Surrogate-model predictions

* Al2O3 (R-3c), Fe migration by the interstitial mechanism, corundum, charge +1: ML-estimated HSE migration barrier 2.45 eV
* tetragonal tin monoxide, C(i) diffusion, q=+2: surrogate r²SCAN migration barrier 1.09 eV
* ZrO2 (P42/nmc), Mo migration by the interstitial mechanism, tetragonal, charge 0: ML-r²SCAN migration barrier 1.91 eV
* rock-salt magnesium oxide, As(i) diffusion, q=+5: surrogate HSE migration barrier 3.01 eV